Task: estimate the ML-r2SCAN+rVV10 result for amorphous Nb$_9$Sb$_5$Te$_{33}$S$_{53}$ (remark: a learned potential made the glass).
Answer: Young's modulus (Y) 19.3 GPa

Task: estimate the ML-r2SCAN+rVV10 result for amorphous Si$_{0.55}$Al$_{0.23}$Sr$_{0.22}$O$_{0.85}$N$_{0.543}$ (remark: a learned potential made the glass).
Answer: Young's modulus (Y) 113 GPa

Q: What does ML-r2SCAN+rVV10 give for amorphous Si$_{43}$C$_{15}$N$_{42}$ (at.%, ρ = 2.486 g/cm³) (remark: a learned potential made the glass)?
A: The Young's modulus (Y) is 199 GPa.

Task: estimate the ML-DFT (r2SCAN) result for amorphous Co$_{64}$Fe$_{22}$Nb$_{14}$ (remark: a learned potential made the glass; the modulus is about 15% above a fully relaxed glass's).
Answer: Young's modulus (Y) 159 GPa

Task: estimate the ML-r2SCAN+rVV10 result for amorphous Si$_{37}$C$_{35}$O$_7$H$_{21}$ (ρ = 2.217 g/cm³) (remark: a learned potential made the glass).
Answer: Young's modulus (Y) 144 GPa

Task: estimate the ML-r2SCAN+rVV10 result for amorphous (TiO$_2$)$_{0.654}$(Al$_2$O$_3$)$_{0.185}$(SrO)$_{0.111}$(Ta$_2$O$_5$)$_{0.049}$ (remark: a learned potential made the glass).
Answer: Young's modulus (Y) 118 GPa

Task: estimate the ML-r2SCAN+rVV10 result for amorphous Hf59La35Ti6 oxide (remark: a learned potential made the glass).
Answer: Young's modulus (Y) 114 GPa

Task: estimate the ML-r2SCAN+rVV10 result for amorphous (TiO$_2$)$_{0.726}$(Al$_2$O$_3$)$_{0.172}$(P$_2$O$_5$)$_{0.102}$ (remark: a learned potential made the glass).
Answer: Young's modulus (Y) 107 GPa

Task: estimate the ML-r2SCAN+rVV10 result for amorphous Sn$_{15}$Te$_{79}$Se$_6$ (remark: a learned potential made the glass).
Answer: Young's modulus (Y) 21.4 GPa

Task: estimate the ML-r2SCAN+rVV10 result for amorphous Si$_{25}$B$_{41}$C$_{16}$N$_{18}$ (at.%, ρ = 2.394 g/cm³) (remark: a learned potential made the glass).
Answer: Young's modulus (Y) 201 GPa

Task: estimate the ML-r2SCAN+rVV10 result for amorphous (Al$_2$O$_3$)$_{0.4}$(Bi$_2$O$_3$)$_{0.36}$(Nb$_2$O$_5$)$_{0.24}$ (remark: a learned potential made the glass).
Answer: Young's modulus (Y) 77 GPa

Task: estimate the ML-r2SCAN+rVV10 result for amorphous Ge$_{38}$As$_{27}$Te$_{10}$Se$_{25}$ (remark: a learned potential made the glass).
Answer: Young's modulus (Y) 32.0 GPa

Task: estimate the ML-r2SCAN+rVV10 result for amorphous Si44La30Cu26 oxide (remark: a learned potential made the glass).
Answer: Young's modulus (Y) 74 GPa

Q: What does ML-r2SCAN+rVV10 give for amorphous Ge$_{12}$As$_{11}$Se$_{77}$ (remark: a learned potential made the glass)?
A: The Young's modulus (Y) is 13.0 GPa.

Task: estimate the ML-r2SCAN+rVV10 result for amorphous Si$_{0.92}$B$_{0.08}$O$_{0.86}$N$_{0.733}$ (remark: a learned potential made the glass).
Answer: Young's modulus (Y) 144 GPa

Task: estimate the ML-DFT (r2SCAN) result for amorphous Ni81B14P5 (remark: a learned potential made the glass; the modulus is about 15% above a fully relaxed glass's).
Answer: Young's modulus (Y) 126 GPa

Q: What does ML-r2SCAN+rVV10 give for amorphous (SiO$_2$)$_{0.6}$(B$_2$O$_3$)$_{0.176}$(ZrO$_2$)$_{0.224}$ (remark: a learned potential made the glass)?
A: The Young's modulus (Y) is 56 GPa.

Q: What does ML-r2SCAN+rVV10 give for amorphous Ba$_{31}$N$_{60}$H$_9$ (ρ = 2.675 g/cm³) (remark: a learned potential made the glass)?
A: The Young's modulus (Y) is 82 GPa.

Task: estimate the ML-r2SCAN+rVV10 result for amorphous (SnO$_2$)$_{0.674}$(WO$_3$)$_{0.29}$(Ga$_2$O$_3$)$_{0.036}$ (remark: a learned potential made the glass).
Answer: Young's modulus (Y) 92 GPa

Task: estimate the ML-r2SCAN+rVV10 result for amorphous Ge$_{39}$Sb$_{21}$Te$_{17}$Se$_{23}$ (remark: a learned potential made the glass).
Answer: Young's modulus (Y) 31.2 GPa

Task: estimate the ML-r2SCAN+rVV10 result for amorphous Si53In27Sn10Ga10 oxide (remark: a learned potential made the glass).
Answer: Young's modulus (Y) 80 GPa

Q: What does ML-DFT (r2SCAN) give for amorphous Fe$_{81}$Co$_7$Zr$_6$B$_6$ (remark: a learned potential made the glass; the modulus is about 15% above a fully relaxed glass's)?
A: The Young's modulus (Y) is 141 GPa.

Task: estimate the ML-DFT (r2SCAN) result for amorphous Co$_{81}$Nb$_7$Ta$_7$Lu$_5$ (remark: a learned potential made the glass; the modulus is about 15% above a fully relaxed glass's).
Answer: Young's modulus (Y) 149 GPa

Q: What does ML-r2SCAN+rVV10 give for amorphous Nb61Hf39 oxide (remark: a learned potential made the glass)?
A: The Young's modulus (Y) is 91 GPa.